Estimates for ideal, clean interfaces

## rhombohedral Ni₃S₂(011̄2)/fcc Pt(100) junction
ML-estimated r2SCAN+rVV10 results
work of separation: 3.5 J/m²

## hexagonal Zn(0001)/tetragonal Nb₃B₂(100) junction
ML-estimated r2SCAN+rVV10 results
work of separation: 3.1 J/m²

## tetragonal Nb₃Si₂(100)/TiSi₂(010) (Fddd) junction
ML-estimated r2SCAN+rVV10 results
work of separation: 3.6 J/m²

## cubic TiN(100)/tetragonal Ni₃P(110) junction
ML-estimated r2SCAN+rVV10 results
work of separation: 2.5 J/m²

## rhombohedral CaCN₂(112̄0)/perovskite CaSnO₃(010) junction
ML-estimated r2SCAN+rVV10 results
work of separation: 1.3 J/m²

## cubic FeCo(110)/monoclinic BaTi₂O₅(101̄) junction
ML-estimated r2SCAN+rVV10 results
remark: this method failed a lab check: work of separation
work of separation: 1.5 J/m²

## P63/mmc Ti2AlN(0001) on Pm-3m NdHg(100)
ML-estimated r2SCAN+rVV10 results
work of separation: 3.2 J/m²

## P21/m TaSe3(001) on P-3m1 La2O3(0001)
ML-estimated r2SCAN+rVV10 results
remark: this method failed a lab check: work of separation
work of separation: 0.5 J/m²

## cubic LaH₂(111)/hexagonal Tm(101̄0) junction
ML-estimated r2SCAN+rVV10 results
work of separation: 1.7 J/m²

## orthorhombic TcP₃(100)/hexagonal LiO(0001) junction
ML-estimated r2SCAN+rVV10 results
work of separation: 3.2 J/m²

## RuO₂(110)–Ca(111) interface
ML-estimated r2SCAN+rVV10 results
remark: this method has passed no lab check, and failed one on pairs that react
work of separation: 4 J/m²

## MgCO₃(101̄4)–Ca(001) interface
ML-estimated r2SCAN+rVV10 results
remark: this method failed a lab check: a work of adhesion's change between two substrates
work of separation: 0.7 J/m²

## TaN-terminated Ta₂N(1̄21̄1)–La(001) interface
ML-estimated r2SCAN+rVV10 results
remark: this method has passed no lab check, and failed one on pairs that react
work of separation: 2.6 J/m²

## Cmcm TlI(001) on I-42d ZnGeAs2(110)
ML-estimated r2SCAN+rVV10 results
work of separation: 0.4 J/m²

## cubic AlAs(110)/orthorhombic BiInO₃(100) junction
ML-estimated r2SCAN+rVV10 results
work of separation: 1.9 J/m²

## monoclinic Nb₂Se₃(101̄)/AlB2-type YSi₂(112̄0) junction
ML-estimated r2SCAN+rVV10 results
work of separation: 0.6 J/m²